Output of a DFT surrogate for known or invented materials (not calculations):

* TeO$_2$ (space group P4$_1$2$_1$2), Cu at an interstitial site ($\mathrm{Cu_{i}}$), under the most favorable growth conditions for the defect: ML-r²SCAN with HSE06 band edges (remark: further charges may be stable) energy of formation for net charge +2 with the electron chemical potential at the VBM -2.0 eV
* HgIn$_2$Te$_4$ (space group P1), Hg-site vacancy ($\mathrm{V_{Hg}}$), under the most favorable growth conditions for the defect: ML-r²SCAN+rVV10 with HSE06 band edges (remark: further charges may be stable) energy of formation for net charge +2 with the electron chemical potential at the VBM 1.5 eV
* Sc$_3$InO$_6$ (space group Cmc2$_1$), interstitial Sc ($\mathrm{Sc_{i}}$), under the most favorable growth conditions for the defect: ML-r²SCAN with HSE06 band edges (remark: further charges may be stable) energy of formation for net charge +2 with the electron chemical potential at the VBM -1.1 eV
* BeGeN2 (space group P41212), N vacancy, in the growth that favours it most: ML-r²SCAN with HSE06 band edges (remark: further charges may be stable) energy of formation for net charge +2 with the electron chemical potential at the VBM -0.8 eV
* YNbO$_4$ (space group P1), interstitial O ($\mathrm{O_{i}}$), under the most favorable growth conditions for the defect: ML-r²SCAN with HSE06 band edges (remark: further charges may be stable) energy of formation for net charge +2 with the electron chemical potential at the VBM 0.2 eV
* Fe$_2$ZrO$_5$ (space group Pnma), O-site vacancy ($\mathrm{V_{O}}$), under the most favorable growth conditions for the defect: ML-r²SCAN with HSE06 band edges (remark: further charges may be stable) energy of formation for net charge +2 with the electron chemical potential at the VBM -3.7 eV
* BiSb$_3$S$_6$ (space group R$\bar{3}$m), interstitial S ($\mathrm{S_{i}}$), under the most favorable growth conditions for the defect: ML-r²SCAN+rVV10 with HSE06 band edges (remark: further charges may be stable) energy of formation for net charge +2 with the electron chemical potential at the VBM 0.2 eV
* Sn$_2$Ge$_6$WS$_7$O$_{40}$ (space group P1), interstitial Sn ($\mathrm{Sn_{i}}$), under the most favorable growth conditions for the defect: ML-r²SCAN with HSE06 band edges (remark: further charges may be stable) energy of formation for net charge +2 with the electron chemical potential at the VBM -2.1 eV
* monoclinic SrNb$_2$O$_6$, substitutional N on the O site ($\mathrm{N_{O}}$), under the most favorable growth conditions for the defect: ML-r²SCAN with HSE06 band edges (remark: further charges may be stable) energy of formation for net charge +2 with the electron chemical potential at the VBM -1.7 eV
* LuOF (space group R$\bar{3}$m), interstitial O ($\mathrm{O_{i}}$), under the most favorable growth conditions for the defect: ML-r²SCAN with HSE06 band edges (remark: further charges may be stable) energy of formation for net charge +2 with the electron chemical potential at the VBM 1.1 eV
* Ca$_6$HfO$_8$ (space group P$\bar{4}$3m), Hf-site vacancy ($\mathrm{V_{Hf}}$), under the most favorable growth conditions for the defect: ML-r²SCAN with HSE06 band edges (remark: further charges may be stable) energy of formation for net charge +2 with the electron chemical potential at the VBM 5.1 eV
* Ta$_3$NbAs$_4$O$_{20}$ (space group P2$_1$), Ta-site vacancy ($\mathrm{V_{Ta}}$), under the most favorable growth conditions for the defect: ML-r²SCAN with HSE06 band edges (remark: further charges may be stable) energy of formation for net charge +2 with the electron chemical potential at the VBM 4.6 eV
* Al$_2$SbAs (space group I$\bar{4}$2d), substitutional Ni on the Al site ($\mathrm{Ni_{Al}}$), under the most favorable growth conditions for the defect: ML-r²SCAN+rVV10 with HSE06 band edges (remark: further charges may be stable) energy of formation for net charge +2 with the electron chemical potential at the VBM 2.8 eV
* Sr5SeS4 (space group I4/mmm), S vacancy, in the growth that favours it most: ML-r²SCAN+rVV10 with HSE06 band edges (remark: further charges may be stable) energy of formation for net charge +2 with the electron chemical potential at the VBM -3.9 eV
* Ga$_2$Se$_3$ (space group Pbcn), interstitial Se ($\mathrm{Se_{i}}$), under the most favorable growth conditions for the defect: ML-r²SCAN with HSE06 band edges (remark: further charges may be stable) energy of formation for net charge +2 with the electron chemical potential at the VBM 0.6 eV
* Ga$_4$SnSe$_7$ (space group Pc), Se antisite on the Ga site ($\mathrm{Se_{Ga}}$), under the most favorable growth conditions for the defect: ML-r²SCAN+rVV10 with HSE06 band edges (remark: further charges may be stable) energy of formation for net charge +2 with the electron chemical potential at the VBM 1.3 eV
* CdBeTe$_2$ (space group I$\bar{4}$2d), Te antisite on the Cd site ($\mathrm{Te_{Cd}}$), under the most favorable growth conditions for the defect: ML-r²SCAN+rVV10 with HSE06 band edges (remark: further charges may be stable) energy of formation for net charge +2 with the electron chemical potential at the VBM 1.0 eV
* AlVO4 (space group Cmcm), Al vacancy, in the growth that favours it most: ML-r²SCAN with HSE06 band edges (remark: further charges may be stable) energy of formation for net charge +2 with the electron chemical potential at the VBM 4.2 eV
* Mg$_3$BaSe$_4$ (space group P2$_1$), Se-site vacancy ($\mathrm{V_{Se}}$), under the most favorable growth conditions for the defect: ML-r²SCAN+rVV10 with HSE06 band edges (remark: further charges may be stable) energy of formation for net charge +2 with the electron chemical potential at the VBM -2.5 eV
* InP (space group P6$_3$mc), P antisite on the In site ($\mathrm{P_{In}}$), under the most favorable growth conditions for the defect: ML-r²SCAN+rVV10 with HSE06 band edges (remark: further charges may be stable) energy of formation for net charge +2 with the electron chemical potential at the VBM 0.3 eV
* BiGaSe (space group Cm), Se-site vacancy ($\mathrm{V_{Se}}$), under the most favorable growth conditions for the defect: ML-r²SCAN+rVV10 with HSE06 band edges (remark: further charges may be stable) energy of formation for net charge +2 with the electron chemical potential at the VBM 1.5 eV
* Ca4P6O19 (space group P-1), Se on O's site, in the growth that favours it most: ML-r²SCAN with HSE06 band edges (remark: further charges may be stable) energy of formation for net charge +2 with the electron chemical potential at the VBM -1.7 eV
* MgCdSe$_2$ (space group P1), Mg-site vacancy ($\mathrm{V_{Mg}}$), under the most favorable growth conditions for the defect: ML-r²SCAN+rVV10 with HSE06 band edges (remark: further charges may be stable) energy of formation for net charge +2 with the electron chemical potential at the VBM 1.0 eV
* Ca4BeSe5 (space group I-4), interstitial Se, in the growth that favours it most: ML-r²SCAN+rVV10 with HSE06 band edges (remark: further charges may be stable) energy of formation for net charge +2 with the electron chemical potential at the VBM -0.1 eV